A fitted model's guesses for real and hypothetical materials:

Calculations on Znᵢ in zinc antimonite (P2₁/c) (in the growth limit that most favours this defect) with ML-r2SCAN+rVV10 with HSE06 band edges (remark: further charges may be stable) yield a formation energy with the Fermi level at midgap of 2.29 eV.
With ML-HSE06 with spin-orbit coupling where it matters, over all directions, we obtain for Sr2LaPaO6 (P21/c) an electron effective mass m* of 20.3 m_0.
Calculations on Os(0001) on NaF(110) (rock salt structure) with ML-r2SCAN+rVV10 with HSE06 band edges yield an electron Schottky barrier of 3.76 eV.
With ML-HSE06 with spin–orbit coupling, we obtain for a Ge/ZnS₀.₃₇₅Se₀.₆₂₅ heterostructure grown on Si₀.₅Ge₀.₅(001) (remark: this method failed a lab check) a conduction band discontinuity ΔEc (positive if higher in ZnS₀.₃₇₅Se₀.₆₂₅) of 0.02 eV.
Calculations on bilayer Ta₂PtS₆ with ML-r2SCAN+rVV10 (remark: this method failed a lab check) yield a work of separation of 0.342 J/m2.
With ML-r2SCAN, we obtain for the YPd₃–4H-SiC(0001̄) interface an areal energy density of the interface of 1.23 J/m2.
Calculations on Pd(Te) in SrPdTeO₆ (P312) with ML-r2SCAN with HSE06 band edges (remark: further charges may be stable) yield an acceptor ionization energy (0/-) of 1.66 eV.
With ML-r2SCAN, we obtain for the (110) face of Ca₃Bi₂O₇ (Cmc2₁) a vacuum work function of 4.40 eV.